Estimated by a model fitted to DFT

α-quartz SiO2 in P3_221, Li_i-P_Si by surrogate HSE06 => binding energy of the complex (positive = bound) for P_Si[1-] + Li_i[1+] → (P_Si-Li_i)[0] 2.1 eV
InGaZnO4 in P2/m, Ba on Zn's site next to Sc on In's site, an ordered alloy by surrogate HSE06 => binding energy of the complex (positive = bound) for Ba_Zn[1+] + Sc_In[0] → (Ba_Zn-Sc_In)[1+] 0.2 eV
Si, Br_Si-B_Si by ML-predicted HSE06 => binding energy of the complex (positive = bound) for Fermi energy at the valence band edge 1.3 eV
alpha-Al2O3, Zr_Al-As_O by surrogate HSE06 => binding energy of the complex (positive = bound) for Fermi energy at the valence band edge -1.54 eV
monoclinic HfO2 in P21/c, B on Hf's site next to Y on Hf's site by ML-estimated HSE06 => binding energy of the complex (positive = bound) for B_Hf[1-] + Y_Hf[1-] → (B_Hf-Y_Hf)[2-] 0.28 eV
CaF2 in Fm-3m, In on Ca's site next to O on F's site by estimated HSE06 => binding energy of the complex (positive = bound) for neutral pair from neutral constituents 5.03 eV
zinc-blende BAs, Y_B-La_B by surrogate HSE06 => binding energy of the complex (positive = bound) for neutral pair from neutral constituents 0.02 eV
bromellite (BeO), Na_Be-Li_Be by estimated HSE06 => binding energy of the complex (positive = bound) for Li_Be[0] + Na_Be[0] → (Li_Be-Na_Be)[0] 0.77 eV